Within ML-DFT-r2SCAN, the (11-1) Ag₂B₂SeS₃ surface [C2] (from the bulk band edges) is found to have an E_vac − E_VBM of 5.62 eV.

Within ML-DFT-r2SCAN, AcHf8Sb4N7 [R-3m] is found to have a shear modulus of 40.0 GPa.

Within ML-DFT-r2SCAN, HgBa₂Te₃ [Cc] is found to have a shear modulus of 12.0 GPa.

the (100) spinel Zr₂CuS₄ surface was studied in ML-DFT-r2SCAN, where its H adsorption energy (r2SCAN) equals 0.37 eV.